At the ML-DD-RSH-CAM level, a missing S atom (VS) in tetragonal S2Si [I4_1/acd] (remark: further charges may be stable) shows a (0/−1) charge transition level above the VBM of 4.1 eV. According to ML-r²SCAN+rVV10 with HSE06 band edges, Sn on Bi's site in BiScTe3 [R3m] (remark: further charges may be stable) has a (0/−1) charge transition level above the VBM of 0.0 eV. According to ML-HSE06, Li at the Cd position (LiCd) in tetragonal As4CdSi2Zn [I-4] (remark: further charges may be stable) has a (0/−1) charge transition level above the VBM of 0.0 eV. According to ML-r²SCAN with HSE06 band edges, Br at the Se position (BrSe) in monoclinic BCuSSe [Cc] (remark: further charges may be stable) has a (0/−1) charge transition level above the VBM of 1.9 eV. At the ML-r²SCAN with HSE06 band edges level, As at the Ge position (AsGe) in monoclinic BeCu2GeS3Se [Cm] (remark: further charges may be stable) shows a (0/−1) charge transition level above the VBM of 1.0 eV. At the ML-HSE06 level, Rh at the Ca position (RhCa) in orthorhombic CaN2Si (remark: further charges may be stable) shows a (0/−1) charge transition level above the VBM of 2.1 eV. At the ML-r²SCAN with HSE06 band edges level, Sn at the vanadium position (Sn_V) in monoclinic Ag2O11V4 [C2/m] (remark: further charges may be stable) shows a (0/−1) charge transition level above the VBM of 0.7 eV. At the ML-r²SCAN with HSE06 band edges level, N at the O position (NO) in monoclinic AlO12S3Y [C2/c] (remark: further charges may be stable) shows a (0/−1) charge transition level above the VBM of 2.9 eV. According to ML-HSE06, N at the Se position (NSe) in orthorhombic AsCsSe2 [Pbca] (remark: further charges may be stable) has a (0/−1) charge transition level above the VBM of 0.7 eV. At the ML-HSE06 level, Mg at the In position (MgIn) in zinc-blende InN (remark: further charges may be stable) shows a (0/−1) charge transition level above the VBM of 0.1 eV. At the ML-r²SCAN with HSE06 band edges level, a missing Y atom (VY) in monoclinic O4SbY [P2_1/c] (remark: further charges may be stable) shows a (0/−1) charge transition level above the VBM of 1.6 eV. At the ML-HSE06 level, C at the O position (CO) in hexagonal OZn [P6_3mc] (remark: further charges may be stable) shows a (0/−1) charge transition level above the VBM of 2.2 eV. According to ML-r²SCAN with HSE06 band edges, a Si antisite on the Be site (SiBe) in tetragonal BeCu2Se4Si [I-42m] (remark: further charges may be stable) has a (0/−1) charge transition level above the VBM of 1.5 eV. At the ML-r²SCAN with HSE06 band edges level, Li at the Sr position (LiSr) in orthorhombic O4SSr [Pnma] (remark: further charges may be stable) shows a (0/−1) charge transition level above the VBM of 1.6 eV. According to ML-r²SCAN with HSE06 band edges, Li at the Zn position (LiZn) in nowackiite (As4Cu6S12Zn3) (remark: further charges may be stable) has a (0/−1) charge transition level above the VBM of 0.0 eV. At the ML-HSE06 level, Co at the Cu position (CoCu) in tetragonal CuGaTe2 [I-42d] (remark: further charges may be stable) shows a (0/−1) charge transition level above the VBM of 1.4 eV. At the ML-r²SCAN+rVV10 with HSE06 band edges level, C at the N position (CN) in monoclinic Cu2H8N8O8 [P2_1/c] (remark: further charges may be stable) shows a (0/−1) charge transition level above the VBM of 2.2 eV. According to ML-HSE06, Li on Sr's site in Ca6SrZr(BO3)6 [R-3] (remark: further charges may be stable) has a (0/−1) charge transition level above the VBM of 0.9 eV. According to ML-HSE06, vanadium at the Mg position in orthorhombic As2Ca2Mg [Cmc2_1] (remark: further charges may be stable) has a (0/−1) charge transition level above the VBM of 1.7 eV. At the ML-HSE06 level, interstitial H (H_i) in monoclinic BaBi4O15Ti4 [Cc] (remark: further charges may be stable) shows a (0/−1) charge transition level above the VBM of 3.6 eV. According to ML-r²SCAN+rVV10 with HSE06 band edges, N at the Te position (NTe) in tetragonal AgInMg2Te4 [I-42m] (remark: further charges may be stable) has a (0/−1) charge transition level above the VBM of 0.2 eV. According to ML-r²SCAN with HSE06 band edges, Pb at the Bi position (PbBi) in tetragonal AlBiNi2Ti2 [I-42d] (remark: further charges may be stable) has a (0/−1) charge transition level above the VBM of 0.0 eV. At the ML-HSE06 level, P on Sn's site in MgSnP2 [I-42d] (remark: further charges may be stable) shows a (0/−1) charge transition level above the VBM of 1.9 eV. At the ML-HSE06 level, C at the O position (CO) in 1:2 ordered perovskite Ba3MgNb2O9 (remark: further charges may be stable) shows a (0/−1) charge transition level above the VBM of 2.8 eV.